Estimated by a model fitted to DFT

Q: What does ML-r²SCAN+rVV10 give for Fm-3m Rh2P(111) on Pm-3m ScPt3(111)?
A: The work of separation is 3.05 J/m².

Q: What does ML-r²SCAN+rVV10 give for a CoPt(101)/Pd3P2S8(0001) stack (remark: this method failed a lab check: work of separation)?
A: The work of separation is 1.15 J/m².

Task: estimate the ML-r²SCAN+rVV10 result for a Nb(100)/CaZn2As2(10-11) stack (remark: this method failed a lab check: work of separation).
Answer: work of separation 2.21 J/m²

Task: estimate the ML-r²SCAN+rVV10 result for a BaSnO3(100)/AgGaSe2(101) stack.
Answer: work of separation 0.65 J/m²

Q: What does ML-r²SCAN+rVV10 give for a TiSe(10-10)/Rb2CaH4(001) stack (remark: this method failed a lab check: work of separation)?
A: The work of separation is 0.22 J/m².

Q: What does ML-r²SCAN+rVV10 give for a VTc(110)/CuBS2(103) stack (remark: this method failed a lab check: work of separation)?
A: The work of separation is 2.19 J/m².

Task: estimate the ML-r²SCAN+rVV10 result for a FePt(001)/Ti3InN(100) stack.
Answer: work of separation 4.73 J/m²

Q: What does ML-r²SCAN+rVV10 give for Im-3m Ta(100) on P4/nmm LaOF(001) (remark: this method failed a lab check: work of separation)?
A: The work of separation is 1.37 J/m².

Q: What does ML-r²SCAN+rVV10 give for a 4H SiC(10-10)/Ba2CaWO6(101) stack?
A: The work of separation is 2.2 J/m².

Q: What does ML-r²SCAN+rVV10 give for an AlB2(10-12)/Na(110) stack?
A: The work of separation is 1.41 J/m².

Task: estimate the ML-r²SCAN+rVV10 result for Im-3m Na(100) on I4/mcm SrS2(001) (remark: this method failed a lab check: work of separation).
Answer: work of separation 1.99 J/m²

Task: estimate the ML-r²SCAN+rVV10 result for P4/mmm FePt(001) on Pm-3n Nb3Sn(100).
Answer: work of separation 4.39 J/m²

Task: estimate the ML-r²SCAN+rVV10 result for Au(111) on ZrO2-ended BaZrO3(001) (cubic perovskite structure) (remark: this method failed a lab check: a work of adhesion's change between two substrates).
Answer: work of separation 0.89 J/m²

Q: What does ML-r²SCAN+rVV10 give for a ZrTe(11-20)/Si(100) stack (remark: this method failed a lab check: work of separation)?
A: The work of separation is 2.12 J/m².

Q: What does ML-r²SCAN+rVV10 give for Fd-3m MgRh2O4(110) on R3m CsGeI3(11-20)?
A: The work of separation is 2 J/m².

Task: estimate the ML-r²SCAN+rVV10 result for P-62m Pd2Ge(10-10) on Pm-3m PaIr3(111).
Answer: work of separation 3.48 J/m²

Q: What does ML-r²SCAN+rVV10 give for an InPO4(011)/ScAl3N4(010) [wurtzite (11-20)] stack?
A: The work of separation is 1.69 J/m².

Task: estimate the ML-r²SCAN+rVV10 result for Sb(0001) deposited on PtSi(210) (remark: this method has passed no lab check, and failed one on pairs that react).
Answer: work of separation 0.84 J/m²

Q: What does ML-r²SCAN+rVV10 give for a NbRh3(110)/AlN(11-20) stack (remark: this method failed a lab check: work of separation)?
A: The work of separation is 2.67 J/m².

Q: What does ML-r²SCAN+rVV10 give for Tl(0001) on ZnF2(100) (rutile structure) (remark: this method has passed no lab check, and failed one on pairs that react)?
A: The work of separation is 0.42 J/m².

Q: What does ML-r²SCAN+rVV10 give for a Li3P(10-10)/AgCuS(010) stack?
A: The work of separation is 0.61 J/m².

Q: What does ML-r²SCAN+rVV10 give for R3m MoS2(0001) on Pm-3m RbGeI3(100)?
A: The work of separation is 0.19 J/m².

Q: What does ML-r²SCAN+rVV10 give for a CoPt(101)/ScB12(111) stack?
A: The work of separation is 4.97 J/m².

Q: What does ML-r²SCAN+rVV10 give for a LaOS(111)/PbBr2(001) stack?
A: The work of separation is 0.5 J/m².